Values estimated by a neural network

[ML-r²SCAN+rVV10] cubic Na2S(110) covered by body-centered tetragonal In(101), fit 3 (remark: this method failed a lab check): work of separation = 0.52 J/m²
[ML-r²SCAN+rVV10] C6H8N4S in C2/c, (100) face: ionization potential = 5.10 eV
[ML-r²SCAN+rVV10 with HSE06 band edges] ordered Hg0.5Cd0.5O in Pmn21, Pm_{Hg}, in the growth that favours it most (remark: further charges may be stable): formation energy with Fermi level in mid gap = 0.44 eV
[ML-r2SCAN] Si35.8Zr2P1.6B1.2O14.8N44.5 glass (remark: a learned potential made the glass): static dielectric constant = 8.1
[ML-r2SCAN] SrMg in C2/m: bulk modulus = 18.8 GPa
[ML-r²SCAN+rVV10] bismuth aluminum hafnium oxide glass (Bi0.62Al0.24Hf0.14O1.57) (remark: a learned potential made the glass): Young's modulus = 64 GPa
[ML-r²SCAN+rVV10] N11H7ClO3 in P-1: hole mass = 12.6 m_e
[ML-r2SCAN] Cd2Pt3O8 in R-3m: hole mass = 2.57 m_e